Estimates, from a fitted model

Columns: ML-estimated longitudinal sound velocity [km s⁻¹]; ML-estimated modulus of elasticity [GPa]
Sr2ErMg4Sb5, 4.07 70
CaH4(BrSe)2, 2.87 19.1
Ti3Ge, 6.1 165